At the ML-r2SCAN+SOC level, orthorhombic Lu2Ag2PbS5 in Fddd, orthorhombic shows a SOC-induced valence-band spin splitting of 0.00 meV.

According to ML-r2SCAN+SOC, Be2InGa2H9F4 in P-1 has a SOC-induced valence-band spin splitting of 0.00 meV.

At the ML-r2SCAN+SOC level, orthorhombic RbCN in Pmmn, orthorhombic shows a SOC-induced valence-band spin splitting of 0.00 meV.

At the ML-r2SCAN+SOC level, triclinic Hf2Cd9Ga4Si3O25 in P1, triclinic shows a SOC-induced valence-band spin splitting of 0.56 meV.

At the ML-r2SCAN+SOC level, monoclinic CsErZnTe3 in P21, monoclinic shows a SOC-induced valence-band spin splitting of 2.63 meV.

According to ML-r2SCAN+SOC, monoclinic Tl4GeSiS6 in Cm, monoclinic has a SOC-induced valence-band spin splitting of 1.44 meV.

At the ML-r2SCAN+SOC level, triclinic CsRbK4As2 in P1, triclinic shows a SOC-induced valence-band spin splitting of 0.71 meV.

According to ML-r2SCAN+SOC, monoclinic Li4BeHgPb2O8 in C2, monoclinic has a SOC-induced valence-band spin splitting of 15.12 meV.

According to ML-r2SCAN+SOC, triclinic C19H24Cl2N2O9 in P1, triclinic has a SOC-induced valence-band spin splitting of 0.02 meV.

At the ML-r2SCAN+SOC level, K3(H2SO4)(HSO4)3 in P1 shows a SOC-induced valence-band spin splitting of 0.11 meV.

At the ML-r2SCAN+SOC level, monoclinic sodium tetrahydroxoborate in P21/c, monoclinic shows a SOC-induced valence-band spin splitting of 0.00 meV.

According to ML-r2SCAN+SOC, K3P4O10(BO3) in P-1 has a SOC-induced valence-band spin splitting of 0.00 meV.

According to ML-r2SCAN+SOC, rhombohedral K7MgSc2B15O30 in R32, rhombohedral has a SOC-induced valence-band spin splitting of 0.03 meV.

According to ML-r2SCAN+SOC, triclinic NaMo6Cl13 in P-1, triclinic has a SOC-induced valence-band spin splitting of 0.00 meV.

According to ML-r2SCAN+SOC, Cs3HBrCl in P21/m has a SOC-induced valence-band spin splitting of 0.00 meV.

According to ML-r2SCAN+SOC, monoclinic Se15H8As2OS in P21, monoclinic has a SOC-induced valence-band spin splitting of 21.65 meV.

According to ML-r2SCAN+SOC, Mg2MoCo3Sb3 in Cc has a SOC-induced valence-band spin splitting of 11.34 meV.

According to ML-r2SCAN+SOC, tetragonal Rb2MgGeTe4 in I-42m, tetragonal has a SOC-induced valence-band spin splitting of 0.09 meV.

At the ML-r2SCAN+SOC level, monoclinic sodium orthotantalate in P2/c, monoclinic shows a SOC-induced valence-band spin splitting of 0.00 meV.

At the ML-r2SCAN+SOC level, triclinic C12H20N12Fr2NiO18 in P-1, triclinic shows a SOC-induced valence-band spin splitting of 0.00 meV.

According to ML-r2SCAN+SOC, C18H38Cl4O7 in C2 has a SOC-induced valence-band spin splitting of 0.04 meV.

According to ML-r2SCAN+SOC, monoclinic silver orthothioantimonite in P21/c, monoclinic has a SOC-induced valence-band spin splitting of 0.00 meV.

According to ML-r2SCAN+SOC, CaHf4(PO4)6 in R-3 has a SOC-induced valence-band spin splitting of 0.00 meV.

At the ML-r2SCAN+SOC level, CsK2Ca2Br7 in I4/mmm shows a SOC-induced valence-band spin splitting of 0.00 meV.